Machine-learning estimates, not calculations

At the estimated HSE06 level, a Zr–O defect pair (Zr_B–O_i) in h-boron nitride shows an Eb for Zr_B^{•} + O_i′′ → (Zr_B-O_i)′ (energy cost of separating the pair) of 4.21 eV.

At the ML-HSE06 level, Al on Si's site next to N on C's site in 4H-SiC [P63mc] shows an Eb for Fermi energy at mid-gap (energy cost of separating the pair) of 0.96 eV.

At the estimated HSE06 level, S hopping between interstitial positions in ordered zinc-blende Si0.5Ge0.5 (+2 charge state) shows a migration barrier of 1.57 eV.

At the estimated HSE06 level, a vacancy–Cu defect pair (V_Ga–Cu_i) in hexagonal gallium nitride shows an Eb for neutral defects (energy cost of separating the pair) of 5.36 eV.

At the estimated HSE06 level, Ta on Al's site next to interstitial Fe in θ-Al2O3 [C2/m] (remark: shallow levels aren't counted) shows a (2+/3+) level relative to the valence band maximum of 2.89 eV.

According to ML-predicted r2SCAN, Ru hopping between interstitial positions in diamond-cubic germanium (neutral) has a migration barrier of 0.74 eV.

According to ML-estimated HSE06, Mg on C's site next to Y on C's site in C [Fd-3m] has an Eb for neutral defects (energy cost of separating the pair) of 6.87 eV.

At the ML-predicted HSE06 level, S hopping between interstitial positions in tetragonal tin monoxide (neutral) shows a migration barrier of 0.9 eV.

At the ML-predicted HSE06 level, a Ti–Zn defect pair (TiY–ZnY) in cubic yttrium oxide [Ia-3, no. 206] (remark: shallow levels aren't counted) shows a (0/1+) level relative to the valence band maximum of 0.95 eV.

According to ML-predicted r2SCAN, I hopping between interstitial positions in rutile tin dioxide (+3 charge state) has a migration barrier of 1.29 eV.

At the estimated HSE06 level, a Se–Si defect pair (SeO–SiHf) in monoclinic hafnium oxide [P2_1/c, no. 14] shows an Eb for Se_O^{×} + Si_Hf^{×} → (Se_O-Si_Hf)^{×} (energy cost of separating the pair) of 1.87 eV.

At the ML-estimated HSE06 level, Ge on Si's site next to Na on Si's site in alpha-quartz SiO2 [P3221] shows an Eb for Ge_Si^{×} + Na_Si^{••} → (Ge_Si-Na_Si)^{••} (energy cost of separating the pair) of 0.44 eV.

At the ML-predicted HSE06 level, a Si–C defect pair (Si_Sb–C_i) in zinc-blende gallium antimonide [F-43m, no. 216] shows an Eb for Si_Sb′ + C_i^{×} → (Si_Sb-C_i)′ (energy cost of separating the pair) of 0.71 eV.

According to ML-predicted HSE06, Al on In's site next to Be on In's site in bixbyite In2O3 [Ia-3] has an Eb for neutral defects (energy cost of separating the pair) of 0.15 eV.

At the ML-HSE06 level, Ag on Si's site next to Ga on Si's site in diamond cubic Si [Fd-3m] shows an Eb for Ag_Si^{×} + Ga_Si′ → (Ag_Si-Ga_Si)′ (energy cost of separating the pair) of 0.67 eV.

According to ML-predicted HSE06, C on O's site next to interstitial Sc in cubic Sc2O3 [Ia-3] (remark: shallow levels aren't counted) has a (0/1+) level relative to the valence band maximum of 5.21 eV.

According to estimated HSE06, a Sn–Zr defect pair (SnAl–ZrAl) in w-aluminum nitride has an Eb for Sn_Al′ + Zr_Al^{•} → (Sn_Al-Zr_Al)^{×} (energy cost of separating the pair) of 1.19 eV.

According to surrogate HSE06, a B–Cr defect pair (B_In–Cr_i) in IGZO (InGaZnO4) [P2/m, no. 10] (alloy in an ordered configuration) has an Eb for B_In^{×} + Cr_i^{••} → (B_In-Cr_i)^{••} (energy cost of separating the pair) of 1.39 eV.

At the ML-HSE06 level, a C–W defect pair (CO–WZr) in baddeleyite (zirconia) shows an Eb for Fermi energy at mid-gap (energy cost of separating the pair) of 1.08 eV.

According to surrogate HSE06, substitutional K on the Ti site adjacent to substitutional Mn on the Ti site in tetragonal strontium titanate has an Eb for K_Ti^{•} + Mn_Ti^{×} → (K_Ti-Mn_Ti)^{•} (energy cost of separating the pair) of 0.33 eV.

According to surrogate r2SCAN, Co hopping between interstitial positions in zinc-blende gallium phosphide (+3 charge state) has a migration barrier of 1.27 eV.

At the ML-predicted HSE06 level, a vacancy–Co defect pair (V_Hf–Co_i) in hafnium silicate (HfSiO4) [I4_1/amd, no. 141] shows an Eb for Fermi energy at the valence band edge (energy cost of separating the pair) of 1.04 eV.

At the surrogate HSE06 level, a Hf–Zn defect pair (Hf_Zn–Zn_i) in zincite (zinc oxide) shows an Eb for Hf_Zn^{••} + Zn_i^{••} → (Hf_Zn-Zn_i)^{••••} (energy cost of separating the pair) of -1.75 eV.

At the estimated HSE06 level, an As–Li defect pair (AsO–LiCu) in cuprite (cuprous oxide) shows an Eb for As_O^{•} + Li_Cu^{×} → (As_O-Li_Cu)^{•} (energy cost of separating the pair) of 0.34 eV.